Estimates for ideal, clean interfaces

Calculations on BaPd(010) on titanium disilicide (010) [Fddd] with ML-predicted r²SCAN+rVV10 yield a work of separation of 1.66 J/m2.
With ML-predicted r²SCAN+rVV10, we obtain for aluminum nitride (11-20) on lithium nitride (10-10) a work of separation of 1.5 J/m2.